# Machine-learning estimates for known or invented materials (not simulated directly)

crystal  symmetry  system  theory  E_vac − E_F [eV]
Au15 Be3 Co4 Ni3 Sb9 V3  Pmm2  (010) facet  ML-r2SCAN+rVV10  4.81